Estimated by a model fitted to DFT

## β-Ga2O3, S incorporated on the O sublattice paired with I incorporated on the O sublattice
ML-estimated HSE results
binding energy (positive if they attract) (Fermi level at the host's own trapped hole's level): -1.31 eV

## orthorhombic HfO2 in Pca21, No. 29, Lu incorporated on the Hf sublattice paired with C incorporated on the O sublattice
surrogate HSE results
binding energy (positive if they attract) (Fermi level at the host's own trapped hole's level): 0.81 eV

## cubic Cu2O in Pn-3m, No. 224, H in an interstitial position paired with F incorporated on the O sublattice
ML-predicted HSE results
binding energy (positive if they attract) (F_O(+1) + H_i(+1) → F_O–H_i(+2)): -0.36 eV

## ZrSiO4 in I41/amd, Ga on Zr's site next to N on O's site
estimated HSE results
binding energy (positive if they attract) (Fermi level at the valence band's top): 2.26 eV

## zinc-blende CdTe, F incorporated on the Te sublattice paired with As incorporated on the Te sublattice
surrogate HSE results
binding energy (positive if they attract) (As_Te(-1) + F_Te(+1) → As_Te–F_Te(0)): 0.45 eV

## wurtzite GaN in P63mc, No. 186, Na incorporated on the Ga sublattice paired with Fe incorporated on the Ga sublattice
estimated HSE results
binding energy (positive if they attract) (between neutral defects): 0.4 eV

## MgO in Fm-3m, vacancy of O next to interstitial K
estimated HSE results
binding energy (positive if they attract) (v_O(0) + K_i(+1) + e⁻ → v_O–K_i(0)): 0.77 eV

## monoclinic ZrO2 in P21/c, No. 14, Mo incorporated on the Zr sublattice paired with Ge incorporated on the Zr sublattice
estimated HSE results
binding energy (positive if they attract) (between neutral defects): 0.11 eV